amorphous Al0.61Ti0.23Nb0.16O1.78
functional: ML-r2SCAN with HSE06's shift
remark: a learned potential made the glass; this method failed a lab check
estimated Tauc gap: 4.3 eV

amorphous Nb0.57Ta0.33La0.1O2.4
functional: ML-r2SCAN with HSE06's shift
remark: a learned potential made the glass; this method failed a lab check
estimated Tauc gap: 4.3 eV

amorphous Ge0.49Te0.21As0.19Se0.11
functional: ML-r2SCAN with HSE06's shift
remark: a learned potential made the glass; this method failed a lab check
estimated Tauc gap: 0.4 eV

glassy Y2O3–Na2O–SrO (64 mol% Y2O3, 16.2 mol% Na2O, 19.8 mol% SrO)
functional: ML-r2SCAN with HSE06's shift
remark: a learned potential made the glass; this method failed a lab check
estimated Tauc gap: 4.8 eV

amorphous Hf62Ba38 oxide
functional: ML-r2SCAN with HSE06's shift
remark: a learned potential made the glass; this method failed a lab check
estimated Tauc gap: 5.3 eV

amorphous S0.48Te0.29Sb0.23
functional: ML-r2SCAN with HSE06's shift
remark: a learned potential made the glass; this method failed a lab check
estimated Tauc gap: 0.9 eV

amorphous La44B29Al27 oxynitride with 20% N
functional: ML-r2SCAN with HSE06's shift
remark: a learned potential made the glass; this method failed a lab check
estimated Tauc gap: 4.4 eV

amorphous Si66Ta23Zr11 oxide
functional: ML-r2SCAN with HSE06's shift
remark: a learned potential made the glass; this method failed a lab check
estimated Tauc gap: 5.4 eV

amorphous Te0.45Ge0.43S0.07Se0.05
functional: ML-r2SCAN with HSE06's shift
remark: a learned potential made the glass; this method failed a lab check
estimated Tauc gap: 0.5 eV

amorphous Si0.75Sr0.25O1.75
functional: ML-r2SCAN with HSE06's shift
remark: a learned potential made the glass; this method failed a lab check
estimated Tauc gap: 6.4 eV

amorphous hafnium zirconium oxynitride (Hf0.89Zr0.11O1.479N0.347)
functional: ML-r2SCAN with HSE06's shift
remark: a learned potential made the glass; this method failed a lab check
estimated Tauc gap: 3.9 eV

amorphous silicon calcium yttrium oxynitride (Si0.63Ca0.32Y0.05O0.845N0.54)
functional: ML-r2SCAN with HSE06's shift
remark: a learned potential made the glass; this method failed a lab check
estimated Tauc gap: 5.0 eV

amorphous Si0.55B0.3La0.15O1.77
functional: ML-r2SCAN with HSE06's shift
remark: a learned potential made the glass; this method failed a lab check
estimated Tauc gap: 6.7 eV

amorphous La0.89Zn0.11Ox
functional: ML-r2SCAN with HSE06's shift
remark: a learned potential made the glass; this method failed a lab check
estimated Tauc gap: 4.7 eV

amorphous Pb0.91La0.09Ox
functional: ML-r2SCAN with HSE06's shift
remark: a learned potential made the glass; this method failed a lab check
estimated Tauc gap: 2.6 eV

amorphous Hf0.85Y0.12Al0.03Ox
functional: ML-r2SCAN with HSE06's shift
remark: a learned potential made the glass; this method failed a lab check
estimated Tauc gap: 5.5 eV

amorphous SiHfOx (Si:Hf = 80:20)
functional: ML-r2SCAN with HSE06's shift
remark: a learned potential made the glass; this method failed a lab check
estimated Tauc gap: 6.4 eV

amorphous Bi51Te49 oxide
functional: ML-r2SCAN with HSE06's shift
remark: a learned potential made the glass; this method failed a lab check
estimated Tauc gap: 3.5 eV

amorphous Ge26S48Si26
functional: ML-r2SCAN with HSE06's shift
remark: a learned potential made the glass; this method failed a lab check
estimated Tauc gap: 1.5 eV

amorphous Ta0.6Al0.4O2.1
functional: ML-r2SCAN with HSE06's shift
remark: a learned potential made the glass; this method failed a lab check
estimated Tauc gap: 4.8 eV

amorphous titanium silicon oxynitride (Ti0.56Si0.44O0.8N0.8)
functional: ML-r2SCAN with HSE06's shift
remark: a learned potential made the glass; this method failed a lab check
estimated Tauc gap: 3.2 eV

amorphous Al0.58S0.42
functional: ML-r2SCAN with HSE06's shift
remark: a learned potential made the glass; this method failed a lab check
estimated Tauc gap: 2.5 eV

amorphous Nb0.58Ge0.16B0.15La0.11O2.16
functional: ML-r2SCAN with HSE06's shift
remark: a learned potential made the glass; this method failed a lab check
estimated Tauc gap: 4.4 eV

amorphous Al0.45Si0.41Y0.14O1.71
functional: ML-r2SCAN with HSE06's shift
remark: a learned potential made the glass; this method failed a lab check
estimated Tauc gap: 6.4 eV

amorphous Al0.94Zr0.06Ox
functional: ML-r2SCAN with HSE06's shift
remark: a learned potential made the glass; this method failed a lab check
estimated Tauc gap: 5.7 eV

amorphous Ta91Hf9 oxide
functional: ML-r2SCAN with HSE06's shift
remark: a learned potential made the glass; this method failed a lab check
estimated Tauc gap: 4.7 eV

amorphous Sb0.46Se0.36As0.18
functional: ML-r2SCAN with HSE06's shift
remark: a learned potential made the glass; this method failed a lab check
estimated Tauc gap: 0.6 eV

amorphous Al0.69Zr0.31O1.66
functional: ML-r2SCAN with HSE06's shift
remark: a learned potential made the glass; this method failed a lab check
estimated Tauc gap: 5.5 eV

amorphous Si0.76Ta0.24Ox
functional: ML-r2SCAN with HSE06's shift
remark: a learned potential made the glass; this method failed a lab check
estimated Tauc gap: 5.5 eV

amorphous Sb0.48Te0.48Ge0.04
functional: ML-r2SCAN with HSE06's shift
remark: a learned potential made the glass; this method failed a lab check
estimated Tauc gap: 0.5 eV

amorphous Al0.51Zr0.34Y0.15O1.67
functional: ML-r2SCAN with HSE06's shift
remark: a learned potential made the glass; this method failed a lab check
estimated Tauc gap: 5.5 eV

amorphous silicon calcium boron zirconium oxynitride (Si0.73Ca0.11B0.09Zr0.07O0.306N1.026)
functional: ML-r2SCAN with HSE06's shift
remark: a learned potential made the glass; this method failed a lab check
estimated Tauc gap: 3.7 eV